Estimated by a model fitted to DFT

Formula; Symmetry; System; Functional; Remark; Result
4H-SiC; #186; V_Si-mediated S_Si diffusion, q=0; estimated HSE06 hybrid DFT; -; migration barrier 5.5 eV
polar orthorhombic HfO2; #29; Ru diffusing interstitially, q=0; estimated HSE06 hybrid DFT; -; migration barrier 1.84 eV
ZB GaAs; -; N-S pair (N_i–S_As); estimated HSE06 hybrid DFT; -; Eb for S_As⁺ + N_i⁰ ⇌ (S_As-N_i)⁺ (energy released on pairing) 0.24 eV
α-Al2O3; -; Fe-B pair (Fe_Al–B_Al); ML-HSE06 hybrid DFT; -; Eb for Fermi level in the middle of the gap (energy released on pairing) 0.32 eV
diamond cubic Si; -; Fe-Ag pair (Fe_Si–Ag_Si); ML-estimated HSE06 hybrid DFT; -; Eb for Ag_Si⁰ + Fe_Si⁰ ⇌ (Ag_Si-Fe_Si)⁰ (energy released on pairing) 1.11 eV
h-BN; P63/mmc; Sn on B's site next to Zn on B's site; ML-predicted HSE06 hybrid DFT; -; Eb for Sn_B⁻ + Zn_B⁻ ⇌ (Sn_B-Zn_B)²⁻ (energy released on pairing) -0.41 eV
MgO; Fm-3m; C on O's site next to a vacancy of O; surrogate HSE06 hybrid DFT; shallow levels aren't counted; (2+/+) charge transition level below the CBM 4.13 eV
monoclinic ZrO2; -; Y-Mg pair (Y_Zr–Mg_Zr); ML-estimated HSE06 hybrid DFT; shallow levels aren't counted; (+/0) charge transition level above the VBM 0.62 eV
β-Si3N4; #176; Y diffusing interstitially, q=+1; surrogate HSE06 hybrid DFT; -; migration barrier 0.35 eV